Surrogate-model predictions

Task: estimate the estimated r2SCAN+rVV10 result for Nb<sub>2</sub>C (100) [Pnma] deposited on Sr<sub>2</sub>Si (100) [Pnma] (remark: this method failed a lab check: work of separation).
Answer: work of separation 1.94 J/m²

Q: What does estimated r2SCAN+rVV10 give for NbIr<sub>3</sub> (111) [Pm-3m] deposited on VTc (100) [Pm-3m]?
A: The work of separation is 5.35 J/m².

Task: estimate the estimated r2SCAN+rVV10 result for Mg (10-10) [P6<sub>3</sub>/mmc] deposited on ZnGeN<sub>2</sub> (100) [Pna2<sub>1</sub>] (remark: this method failed a lab check: work of separation).
Answer: work of separation 2.33 J/m²

Q: What does estimated r2SCAN+rVV10 give for Ti (10-11) [P6<sub>3</sub>/mmc] deposited on SrMg (110) [Pm-3m]?
A: The work of separation is 1.98 J/m².

Q: What does estimated r2SCAN+rVV10 give for Pm-3m VTc(111) on P63/mmc MoSe2(0001) (remark: this method failed a lab check: work of separation)?
A: The work of separation is 1.44 J/m².

Task: estimate the estimated r2SCAN+rVV10 result for Cmcm AgCuS(001) on F-43m GaP(111)B.
Answer: work of separation 2.18 J/m²

Q: What does estimated r2SCAN+rVV10 give for TiGe<sub>2</sub> (111) [Fddd] deposited on BaNb<sub>4</sub>O<sub>6</sub> (100) [P4/mmm]?
A: The work of separation is 2.33 J/m².

Task: estimate the estimated r2SCAN+rVV10 result for Ag (111) [Fm-3m] deposited on Hf<sub>3</sub>AlN (001) [Cmcm].
Answer: work of separation 2.5 J/m²

Task: estimate the estimated r2SCAN+rVV10 result for MoO<sub>2</sub> (10-1) [P2<sub>1</sub>/c] deposited on Ca (110) [Fm-3m].
Answer: work of separation 2.45 J/m²

Task: estimate the estimated r2SCAN+rVV10 result for ScAs (100) [Fm-3m] deposited on Ir<sub>2</sub>Si (001) [Pnma].
Answer: work of separation 2.44 J/m²

Q: What does estimated r2SCAN+rVV10 give for I4/m Nb5Te4(100) on Fd-3m Lu2Ti2O7(110) (remark: this method failed a lab check: work of separation)?
A: The work of separation is 0.89 J/m².

Q: What does estimated r2SCAN+rVV10 give for Fe<sub>3</sub>Al<sub>2</sub>Si<sub>4</sub> (001) [Cmcm] deposited on TaSb<sub>2</sub> (001) [C2/m]?
A: The work of separation is 3.41 J/m².

Q: What does estimated r2SCAN+rVV10 give for Co<sub>2</sub>AlSi<sub>2</sub> (0001) [P-3m1] deposited on CuGaSe<sub>2</sub> (101) [I-42d] (remark: this method failed a lab check: work of separation)?
A: The work of separation is 1.25 J/m².

Task: estimate the estimated r2SCAN+rVV10 result for LaGaO<sub>3</sub> (001) [Pnma] deposited on ZnO (11-20) [P6<sub>3</sub>mc].
Answer: work of separation 1.46 J/m²

Task: estimate the estimated r2SCAN+rVV10 result for CuSe<sub>2</sub> (101) [Pnnm] deposited on V<sub>2</sub>GaC (0001) [P6<sub>3</sub>/mmc].
Answer: work of separation 3.91 J/m²

Q: What does estimated r2SCAN+rVV10 give for Pt<sub>2</sub>Te<sub>3</sub> (0001) [R-3m] deposited on K<sub>2</sub>PdCl<sub>4</sub> (100) [P4/mmm] (remark: this method failed a lab check: work of separation)?
A: The work of separation is 0.18 J/m².